Rough figures, taken from calculations and perturbed at random

{"formula": "β-Ga2O3", "sg": "C2/m", "case": "one Ga atom in an interstitial position in the first coordination shell of the S-on-O substitution", "xc": "approximate HSE06", "remark": "S_O–Ga_i(+3) may not be converged", "binding energy for S_O(0) + Ga_i(+3) → S_O–Ga_i(+3) [eV]": 0.34}
{"formula": "4H-SiC", "case": "single C atom replacing Si in the first coordination shell of a single N interstitial", "xc": "approximate HSE06", "remark": "C_Si–N_i(+1) can rearrange into a lower defect; the host may rearrange around C_Si–N_i(+1); C_Si–N_i can rearrange into a lower defect; N_i can rearrange into a lower defect", "charge-conserving binding energy for C_Si(0) + N_i(+1) → C_Si–N_i(+1) [eV]": 2.37}
{"formula": "tetragonal SrTiO3", "sg": "I4/mcm", "case": "single O vacancy directly beside one La atom in place of a host Sr atom", "xc": "approximate HSE06", "remark": "sensitive to the host's soft mode; the perfect host can distort, which the reference lacks", "neutral complex dissociation energy [eV]": 0.19}
{"formula": "wurtzite GaN", "sg": "P63mc", "case": "one Be atom in an interstitial position immediately neighbouring In on the Ga sublattice", "xc": "approximate HSE06", "Fermi-level-dependent binding energy at the conduction band's bottom [eV]": 0.08}